Estimated by a model fitted to DFT

Task: estimate the surrogate HSE06 result for a complex of Mg replacing a Si atom and a Li atom at an interstitial site in 4H-SiC (remark: shallow levels aren't counted).
Answer: transition level above valence band (0/-1) 0.68 eV

Task: estimate the estimated HSE06 result for a complex of a P atom occupying a N site and Se at a N site in wurtzite GaN (P63mc).
Answer: reaction energy gain for P_N(0) + Se_N(+1) → P_N–Se_N(+1) -0.02 eV

Task: estimate the estimated HSE06 result for Cd on Sn's site next to interstitial Cr in rutile SnO2 (remark: shallow levels aren't counted).
Answer: +1/0 thermodynamic level (from VBM) 2.38 eV

Task: estimate the estimated HSE06 result for a nearest-neighbor pair of a S_N substitution and As on the N site in h-BN (P63/mmc).
Answer: charge-neutral pair binding energy 0.57 eV

Q: What does ML-estimated HSE06 give for mobile interstitial Pt with charge +2 in zinc-blende InP?
A: The migration barrier is 1.05 eV.

Task: estimate the ML-r2SCAN result for Ti on interstitial sites with charge +2 in BeO (P63mc) (wurtzite).
Answer: rate-limiting migration barrier 1.3 eV

Task: estimate the estimated HSE06 result for Ca in place of one In atom paired with Mo replacing an In atom in bixbyite In2O3.
Answer: neutral binding energy 2.67 eV

Task: estimate the ML-estimated HSE06 result for one Mo atom in place of a host Ga atom paired with S at a site normally held by O at nearest-neighbour distance in beta-Ga2O3 (C2/m) (remark: shallow levels aren't counted).
Answer: transition level above valence band (+3/+2) 1.38 eV

Q: What does ML-predicted r2SCAN give for the interstitial K atom, q = +1 in CaF2 (Fm-3m) (fluorite-type)?
A: The migration barrier is 2.08 eV.

Task: estimate the estimated HSE06 result for N substituting for O next to N in place of one O atom in monoclinic HfO2.
Answer: binding energy (positive if they attract) (Fermi level at the host's own trapped hole's level) -2.02 eV

Task: estimate the surrogate HSE06 result for Sc on the Al sublattice and interstitial Mn on neighbouring sites in α-Al2O3.
Answer: pair binding energy for a Fermi level at mid-gap 0.37 eV

Q: What does ML-estimated r2SCAN give for the +2 state of interstitial Au in monoclinic ZrO2?
A: The migration enthalpy is 3.01 eV.

Task: estimate the ML-estimated HSE06 result for one Al atom in place of a host In atom and substitutional Mg on the Ga site on neighbouring sites in crystalline InGaZnO4, with Ga and Zn ordered in rows.
Answer: binding energy (attraction positive) for Al_In(+1) + Mg_Ga(0) → Al_In–Mg_Ga(+1) 0.28 eV

Task: estimate the ML-predicted HSE06 result for the Ca_Zn-F_O pair in wurtzite ZnO.
Answer: binding energy for E_F pinned at the valence band's top 0.21 eV

Q: What does estimated HSE06 give for the Fe-on-Ti substitution with the Si_Sr substitutional defect as its nearest neighbour in tetragonal SrTiO3 (I4/mcm) (remark: shallow levels aren't counted)?
A: The +1/0 level, VBM-referenced is 2.95 eV.

Q: What does ML-HSE06 give for a complex of Sc at a site normally held by Si and a single H interstitial at nearest-neighbour separation in quartz (SiO2) (P3221)?
A: The binding energy (positive if they attract) (Sc_Si(-1) + H_i(+1) → Sc_Si–H_i(0)) is 1.9 eV.

Task: estimate the ML-estimated HSE06 result for a complex of a V_As vacancy and a Cl interstitial in zinc-blende GaAs.
Answer: binding energy evaluated at mid-gap 2.06 eV

Q: What does estimated HSE06 give for Mn on Al's site next to interstitial Fe in wurtzite AlN?
A: The binding energy when E_F lies at the conduction band's bottom is 0.48 eV.

Task: estimate the ML-HSE06 result for the Ag_Zr-V_Hf complex in Hf0.5Zr0.5O2 in hafnia's polar orthorhombic form, with Hf and Zr in alternate (001) planes.
Answer: E_B (neutral) 1.25 eV

Task: estimate the ML-estimated HSE06 result for a complex of a nitrogen atom occupying an arsenic site and tellurium substituting for arsenic in CuAu-type InGaAs2 (an ordered alloy).
Answer: energy released by the reaction N_As(0) + Te_As(+1) → N_As–Te_As(+1) 0.1 eV

Task: estimate the surrogate HSE06 result for an extra Co atom between lattice sites and an empty C lattice site on neighbouring sites in C (Fd-3m).
Answer: binding energy of the 0 complex 5.41 eV

Q: What does ML-estimated HSE06 give for interstitial C atoms, q = +4 in zircon, ZrSiO4?
A: The migration barrier is 1.62 eV.

Task: estimate the ML-estimated HSE06 result for S replacing an O atom paired with Se on the O site in hexagonal La2O3 (P-3m1).
Answer: neutral complex dissociation energy 0.49 eV

Task: estimate the ML-HSE06 result for W on Hf's site next to a vacancy of Hf in hafnon, HfSiO4 (remark: shallow levels aren't counted).
Answer: thermodynamic +3/+2 level above the valence band 0.11 eV